Estimates, from a fitted model

Thanks — so RbNi4Ge3F21 has an ML-estimated average atomic volume of 12.21 Å³, right?

ML-estimated lattice constant a (Na2Ni2(CrO4)3 (P2_13)): 6.85 ångströms

The ML-estimated band gap of Cs2SnBr5.22Cl0.78 is 3.32 electronvolts (room temperature).

CsBaH3 has a room-temperature ML-estimated elastic constant C11 of 38.8 GPa.